| crystal | space group | functional | estimated band gap Eg [eV] |
|---|---|---|---|
| BaV(PO4)2 | C2/m, No. 12 | ML-HSE06 | 3.02 |
| La3BiO6 | C2, No. 5 | ML-HSE06 | 3.80 |
| VScO3 | P21, No. 4 | ML-HSE06 | 2.68 |
| Ag2CuNiO4 | P2/m, No. 10 | ML-HSE06 | 0.00 |
| C13H10O3S4 | P-1, No. 2 | ML-HSE06 | 1.97 |
| Ag2SeBr5 | Cmcm | ML-HSE06 | 0.00 |
| K3SeF | Pm-3m | ML-HSE06 | 3.43 |
| CaPbF6 | Fm-3m, No. 225 | ML-HSE06 | 6.10 |